Estimates for ideal, clean interfaces

We ran estimated r²SCAN+rVV10 on Fd-3m HfMo2(110) on Ama2 Sr2GeSe4(010) (remark: this method failed a lab check: work of separation) and found that its work of separation is 2.11 J/m².
We ran estimated r²SCAN+rVV10 on hexagonal AlB2(0001) deposited on cubic Rb2Se(111) (remark: this method failed a lab check: work of separation) and found that its work of separation is 0.31 J/m².
When orthorhombic YF3(101) deposited on 4H-CdBr2(0001) [4H polytype] is calculated with estimated r²SCAN+rVV10, the work of separation is 0.23 J/m².
We ran estimated r²SCAN+rVV10 on R-3m B6As(01-12) on Fm-3m Be2C(111) and found that its work of separation is 2.03 J/m².
We ran estimated r²SCAN+rVV10 on tetragonal ZrH2(101) deposited on monoclinic TaSb2(10-1) and found that its work of separation is 1.38 J/m².
We ran estimated r²SCAN+rVV10 on cubic TiC(100) deposited on cubic LaSn3(110) and found that its work of separation is 1.43 J/m².
When monoclinic Al2O3(100) deposited on cubic TlBr(110) is calculated with estimated r²SCAN+rVV10, the work of separation is 0.51 J/m².
When P63/mmc Ti2GaC(0001) on Fm-3m Rb2S(110) is calculated with estimated r²SCAN+rVV10 (remark: this method failed a lab check: work of separation), the work of separation is 1.24 J/m².